Surrogate-model predictions

a LaCrO3(100)/PrAlO3(10-14) junction was studied in ML-estimated r2SCAN+rVV10, where its ideal work of separation (W_sep) equals 3.1 J m⁻².
a KAs(001)/YPtSb(100) junction was studied in ML-estimated r2SCAN+rVV10, where its ideal work of separation (W_sep) equals 0.9 J m⁻².
Within ML-estimated r2SCAN+rVV10, a V3S(110)/Mo(111) junction is found to have an ideal work of separation (W_sep) of 4 J m⁻².
a Sc2C(0001)/MgAl2O4(100) junction was studied in ML-estimated r2SCAN+rVV10 (remark: this method failed a lab check: work of separation), where its ideal work of separation (W_sep) equals 2.9 J m⁻².
Within ML-estimated r2SCAN+rVV10, a Ta2AlC(0001)/MoP2(010) junction is found to have an ideal work of separation (W_sep) of 3.3 J m⁻².
a ScNiSb(100)/cubic SrZrO3(110) junction was studied in ML-estimated r2SCAN+rVV10, where its ideal work of separation (W_sep) equals 1.4 J m⁻².
Within ML-estimated r2SCAN+rVV10, I4/mmm Ca2ZnN2(110) on I41/a CaZnF4(101) is found to have an ideal work of separation (W_sep) of 1.9 J m⁻².
a TiAl3(001)/CuCrO2(1-102) junction was studied in ML-estimated r2SCAN+rVV10 (remark: this method failed a lab check: work of separation), where its ideal work of separation (W_sep) equals 2 J m⁻².